In place of calculations or measurements, all entries below give a machine-learned model's estimate of what the named method would yield. Some random noise has been added.

Estimated interface segregation energy for the Ti interstitial at the interface of Si(110) with an overlayer of Hf (remark: an idealized interface) (ML-DFT-r2SCAN): about -2.25 eV.
The binding energy (positive if they attract) (between neutral defects) obtained with ML-DFT-HSE06 for a defect pair of vanadium replacing Ge and a Zr interstitial in zinc-blende Si$_{0.5}$Ge$_{0.5}$ (ordered alloy structure) is 1.91 eV.
The short answer is that the ML-DFT-HSE06 pairing energy (positive = bound) for neutral pair from neutral constituents for a hafnium-site vacancy paired with a copper atom occupying a silicon lattice site in tetragonal HfSiO4 (I41/amd, No. 141) is about 1.39 eV.
In ML-DFT-HSE06, the stepwise interstitial binding energy associated with the defect in diamond-cubic Ge (Fd-3m) made by adding an extra Ag atom between lattice sites to a vacancy with four Bi on neighbouring lattice sites (remark: all defects neutral) is about 0.4 eV.
Property: work of separation (relaxed separated slabs minus the joined interface, per unit area, with the impurity on its preferred side); system: the Mo(110)/C-terminated W₂C(110) (ζ-Fe2N type) interface after the addition of Cl impurities at 1.1e15 cm⁻² (remark: this method has passed no lab check, and failed one on pairs that react); ML-r2SCAN+rVV10 value: about 1.11 J/m².
Method: ML-DFT-HSE06; property: E_bind (positive means attraction) for neutral defects; structure: an interstitial gold atom neighboring ruthenium incorporated on the lanthanum sublattice in A-La₂O₃; value: 2.49 eV.
Result for a complex of interstitial tantalum and substitutional silver on the beryllium site in wurtzite beryllium monoxide, ML-DFT-HSE06 level, E_bind (neutral pair from neutral constituents, > 0 is attractive): 7.0 eV.
Method: ML-r2SCAN+rVV10; property: relaxed adhesion energy (work per area to split the interface, minimized over which surface keeps the impurity); structure: an overlayer of Ru(0001) on Ti-terminated PbTiO₃(100) (tetragonal perovskite type) with H at a dose of 3.1e14 cm^-2 at the buried interface (remark: this method failed a lab check: a work of adhesion's change between two substrates); value: 1.6 J/m².
For Se on a host lattice site located at the Si(110)/Pt₃In (relaxed from COD 9009698) boundary (remark: an idealized interface), the dopant segregation energy (positive if the dopant prefers the semiconductor interior to every interface site) expected from ML-DFT-r2SCAN is -2.09 eV.
With exchange and correlation described by ML-DFT-r2SCAN, the dopant segregation energy (best interface site relative to the semiconductor interior, negative if the interface is preferred) for one Te atom in place of a host Si atom located at the Si(001)/Cd (hcp) boundary (remark: an idealized interface) is -2.4 eV.
For the binding energy (isolated defects minus complex) for neutral defects of Hf replacing Si complexed with Te replacing O (Hf_{Si}–Te_{O}) in sinoite (disilicon dinitride oxide), ML-DFT-HSE06 yields about -0.2 eV.
In ML-DFT-HSE06, the association energy for neutral pair from neutral constituents (positive means attraction) associated with H on O's site next to interstitial Ni in β-Ga2O3 (C2/m) is 2.5 eV.
Here the interface segregation energy (referenced to the dopant inside the semiconductor, negative if the best interface site attracts it) for B substituting for Si at the boundary between Si(001) and a film of RuO₂ (rutile type) (remark: an idealized interface) is given by ML-DFT-r2SCAN as -0.8 eV.
If you need the interfacial segregation energy for C occupying one Si site at the interface of Si(111) with an overlayer of Re (hcp) (remark: an idealized interface), ML-DFT-r2SCAN gives about -0.3 eV.
